{"formula": "triclinic Ca2TiMoO6", "sg": "P-1", "xc": "ML-r2SCAN+U", "bulk elastic modulus [GPa]": 186}
{"formula": "trigonal Mn2Ga3", "sg": "P-3m1", "xc": "ML-DFT (r2SCAN)", "bulk elastic modulus [GPa]": 80}